Estimates for ideal, clean interfaces

Task: estimate the ML-estimated r2SCAN+rVV10 result for Sn(100) in contact with MgTiO₃(10−14) (ilmenite type) (remark: this method failed a lab check: a work of adhesion's change between two substrates).
Answer: work of separation 0.5 J/m²

Task: estimate the ML-estimated r2SCAN+rVV10 result for P6₃/mmc Tc(0001) deposited on P4mm BaTiO₃(100) (remark: this method failed a lab check: work of separation).
Answer: work of separation 2.3 J/m²

Q: What does ML-estimated r2SCAN+rVV10 give for Pm-3m LaPb3(111) on Fm-3m VH2(111)?
A: The work of separation is 1.3 J/m².

Task: estimate the ML-estimated r2SCAN+rVV10 result for Fm-3m Rh(110) on R-3m RbLaO2(10-14) (remark: this method failed a lab check: work of separation).
Answer: work of separation 1.6 J/m²

Q: What does ML-estimated r2SCAN+rVV10 give for P6/mmm ThIr₅(0001) deposited on Pm-3m Ti₃InN(111)?
A: The work of separation is 6.1 J/m².

Task: estimate the ML-estimated r2SCAN+rVV10 result for Pm-3m HoHg(110) deposited on I4₁/amd HfSiO₄(101) (remark: this method failed a lab check: work of separation).
Answer: work of separation 2.2 J/m²

Task: estimate the ML-estimated r2SCAN+rVV10 result for I4/m Ti₅Te₄(110) deposited on P4/mbm Nb₃Si₂(111).
Answer: work of separation 2 J/m²

Q: What does ML-estimated r2SCAN+rVV10 give for AgMg(110) in contact with OsO₂(101) (rutile type) (remark: this method has passed no lab check, and failed one on pairs that react)?
A: The work of separation is 2.2 J/m².

Q: What does ML-estimated r2SCAN+rVV10 give for R-3c Zr₃O(0001) deposited on F-43m BAs(100) (remark: this method failed a lab check: work of separation)?
A: The work of separation is 3.8 J/m².

Task: estimate the ML-estimated r2SCAN+rVV10 result for R-3m Y₂C(0001) deposited on R-3m KPrS₂(10-14) (remark: this method failed a lab check: work of separation).
Answer: work of separation 1 J/m²

Q: What does ML-estimated r2SCAN+rVV10 give for P4/mmm MnPd(001) deposited on Pm-3m Ti₃InN(110)?
A: The work of separation is 3.9 J/m².

Q: What does ML-estimated r2SCAN+rVV10 give for P-31m Li₂ZrF₆(10-10) deposited on I4/mmm Sr₄P₂O(101)?
A: The work of separation is 0.5 J/m².